Estimates for ideal, clean interfaces

At the estimated r2SCAN+rVV10 level, I4/mcm Mo5Si3(110) on Cmcm TiSi2(010) shows a work of separation per unit area of 4.03 J m⁻².
At the estimated r2SCAN+rVV10 level, an yttrium disilicide (10-10) [P6/mmm]/silver metagermanate (010) [P2_12_12_1] junction (remark: this method failed a lab check: work of separation) shows a work of separation per unit area of 2.02 J m⁻².